# Surrogate-model predictions for possibly hypothetical materials (not calculations)

Calculations on Fm-3m Ag(110) on a F-43m GaP(110) substrate with ML-r2SCAN+rVV10 with HSE06 band edges (remark: this method failed a lab check) yield an n-type Schottky barrier height of 1.37 eV.
Calculations on Fm-3m Al(100) on a Pna21 MgSiN2(010) substrate with ML-r2SCAN+rVV10 with HSE06 band edges (remark: this method failed a lab check) yield an n-type Schottky barrier height of 2.38 eV.
With ML-r2SCAN+rVV10 with HSE06 band edges, we obtain for P6/mmm MgB2(10-10) on a R-3c Al2O3(0001) substrate (remark: this method failed a lab check) an n-type Schottky barrier height of 3.74 eV.
Calculations on Pm-3m YAg(100) on a R-3 CaMgC2O6(21-34) substrate with ML-r2SCAN+rVV10 with HSE06 band edges (remark: this method failed a lab check) yield an n-type Schottky barrier height of 1.38 eV.
With ML-r2SCAN+rVV10 with HSE06 band edges, we obtain for P-3m1 Ta2C(01-11) on an I41/amd HfSiO4(101) substrate (remark: this method failed a lab check) an n-type Schottky barrier height of 3.18 eV.
Calculations on P6/mmm TaB2(10-11) on a P21/c La2SiO5(10-1) substrate with ML-r2SCAN+rVV10 with HSE06 band edges (remark: this method failed a lab check) yield an n-type Schottky barrier height of 2.57 eV.
Calculations on I4/mmm In(110) on an I4/mmm Sr2ZnN2(110) substrate with ML-r2SCAN+rVV10 with HSE06 band edges (remark: this method failed a lab check) yield an n-type Schottky barrier height of 0.13 eV.
With ML-r2SCAN+rVV10 with HSE06 band edges, we obtain for P6422 TaSi2(10-10) on an I4/mmm Ba2ZrS4(001) substrate (remark: this method failed a lab check) an n-type Schottky barrier height of -0.67 eV.
Calculations on P-421c Pd4S(100) on a F-43m InP(111)B substrate with ML-r2SCAN+rVV10 with HSE06 band edges (remark: this method failed a lab check) yield an n-type Schottky barrier height of 0.53 eV.
With ML-r2SCAN+rVV10 with HSE06 band edges, we obtain for P63/mmc Hf(0001) on a Fm-3m LaN(100) substrate (remark: this method failed a lab check) an n-type Schottky barrier height of -0.50 eV.
With ML-r2SCAN+rVV10 with HSE06 band edges, we obtain for P-6m2 WC(10-10) on an I-42d CuGaS2(110) substrate (remark: this method failed a lab check) an n-type Schottky barrier height of 0.81 eV.
With ML-r2SCAN+rVV10 with HSE06 band edges, we obtain for Immm V3B4(001) on a Fm-3m SrO(100) substrate (remark: this method failed a lab check) an n-type Schottky barrier height of 0.40 eV.
With ML-r2SCAN+rVV10 with HSE06 band edges, we obtain for Fd-3m YRh2(110) on P4/nmm LaCuOSe(100) (remark: this method failed a lab check) an n-type Schottky barrier height of 1.41 eV.
With ML-r2SCAN+rVV10 with HSE06 band edges, we obtain for Fm-3m PtIn2(111) on a R-3m SrH2(0001) substrate (remark: this method failed a lab check) an n-type Schottky barrier height of 1.36 eV.
Calculations on Fm-3m ScS(100) on a Pm-3m TlCl(110) substrate with ML-r2SCAN+rVV10 with HSE06 band edges (remark: this method failed a lab check) yield an n-type Schottky barrier height of -0.50 eV.
Calculations on P42/mnm RuO2(101) on a P6222 CrSi2(10-10) substrate with ML-r2SCAN+rVV10 with HSE06 band edges (remark: this method failed a lab check) yield an n-type Schottky barrier height of 1.22 eV.
With ML-r2SCAN+rVV10 with HSE06 band edges, we obtain for P63/mmc RhTe(10-10) on a C2/m Al2O3(100) substrate (remark: this method failed a lab check) an n-type Schottky barrier height of 3.65 eV.
With ML-r2SCAN+rVV10 with HSE06 band edges, we obtain for P-3m1 NiTe2(0001) on Fdd2 Sr3P4(010) (remark: this method failed a lab check) an n-type Schottky barrier height of 0.82 eV.
With ML-r2SCAN+rVV10 with HSE06 band edges, we obtain for I4/mmm WSi2(001) on a Pm-3m BaZrO3(100) substrate (remark: this method failed a lab check) an n-type Schottky barrier height of 1.11 eV.
Calculations on Fm-3m NdS(100) on an I4/mmm Ba2ZrO4(001) substrate, coincidence cell 2 with ML-r2SCAN+rVV10 with HSE06 band edges (remark: this method failed a lab check; 4f levels left out) yield an n-type Schottky barrier height of 0.25 eV.
Calculations on P4/mcc NbTe4(100) on I-42d CuPN2(101) with ML-r2SCAN+rVV10 with HSE06 band edges (remark: this method failed a lab check) yield an n-type Schottky barrier height of 2.08 eV.
Calculations on P4/mbm Nb3B2(100) on P-421m BaS3(100) with ML-r2SCAN+rVV10 with HSE06 band edges (remark: this method failed a lab check) yield an n-type Schottky barrier height of 1.22 eV.
Calculations on Im-3m Nb(110) on a P4/nmm LaSF(001) substrate with ML-r2SCAN+rVV10 with HSE06 band edges (remark: this method failed a lab check) yield an n-type Schottky barrier height of -0.25 eV.
With ML-r2SCAN+rVV10 with HSE06 band edges, we obtain for Pnma Ni2Si(001) on a C2/m AlWO4(20-1) substrate (remark: this method failed a lab check) an n-type Schottky barrier height of 0.37 eV.